Output of a DFT surrogate for materials that may not exist:

1. amorphous Mg0.9Ge0.1O1.1 on 4H-SiC: ML-r2SCAN with hybrid band edges (remark: a learned potential made the glass; this method failed a lab check) conduction band offset (barrier for electrons) -0.17 eV
2. cubic Na₂S(110) deposited on tetragonal TiAl₃(001): ML-r2SCAN+rVV10 (remark: this method failed a lab check) ideal work of separation (W_sep) 1.09 J m-2